Rough figures, taken from calculations and perturbed at random

crystal  space group  case  theory  charge-state transition level (2+/0) referenced to the VBM [eV]
zinc-blende GaAs  F-43m  Be on Ga's site next to a vacancy of As  approximate HSE06 hybrid DFT  0